Properties predicted by machine learning for real and hypothetical materials (not calculations).

a LaRh2(110) [Fd-3m]/ZnS(100) [F-43m] stack was studied in ML-r²SCAN+rVV10 (remark: this method failed a lab check), where its interface separation energy equals 2.3 J m-2.
a Pr2O3(0001) [P-3m1]/HfSe2(0001) [P-3m1] stack was studied in ML-r²SCAN+rVV10 (remark: this method failed a lab check), where its interface separation energy equals 0.4 J m-2.
Within ML-r²SCAN+rVV10, an AlF3(10-14) [R-3c]/Si3Ge(112) [P-4m2] [diamond structure (110)] stack (remark: this method failed a lab check) is found to have an interface separation energy of 0.9 J m-2.
R-3m Bi2Te2Se(0001) on P63mc ZnO(0001)A was studied in ML-r²SCAN+rVV10 (remark: this method failed a lab check), where its interface separation energy equals 0.7 J m-2.